Machine-learning estimates for materials that may not exist (not simulated directly):

Calculations on monoclinic Mg3Ga3Al (C2/m) with ML-r2SCAN yield a predicted band gap of 0.00 eV.

Calculations on LiAu2Mg4 (R-3m) with ML-r2SCAN yield a predicted band gap of 0.00 eV.